Machine-learning estimates, not calculations

[estimated r2SCAN+rVV10] film of Pm-3m TbMg(110) on Cmcm Zr3AlN(010): work per unit area to separate the interface into two free surfaces = 2.55 J/m²
[estimated r2SCAN+rVV10] Fm-3m PbF2(111) on R3m MoS2(0001): work per unit area to separate the interface into two free surfaces = 0.3 J/m²
[estimated r2SCAN+rVV10] film of P4_2/mnm CrO2(100) on R-3m GeSb2Te4(0001) (remark: this method failed a lab check: work of separation): work per unit area to separate the interface into two free surfaces = 0.59 J/m²
[estimated r2SCAN+rVV10] film of I4/mmm Na2HgO2(001) on P2_1/c HfO2(10-1): work per unit area to separate the interface into two free surfaces = 1.02 J/m²
[estimated r2SCAN+rVV10] Ca(001) on Y2Si2O7(110) (thortveitite structure) (remark: this method failed a lab check: a work of adhesion's change between two substrates): reversible work per unit area to separate the interface into two free surfaces = 1 J/m²
[estimated r2SCAN+rVV10] film of Fm-3m RbF(100) on P2_1/m HfS3(001): work per unit area to separate the interface into two free surfaces = 0.23 J/m²
[estimated r2SCAN+rVV10] film of P-6m2 WN(10-10) on Pm-3m TiIr3(100): work per unit area to separate the interface into two free surfaces = 3.44 J/m²
[estimated r2SCAN+rVV10] film of Fm-3m ScSb(100) on Pm-3m LaPb3(110): work per unit area to separate the interface into two free surfaces = 1 J/m²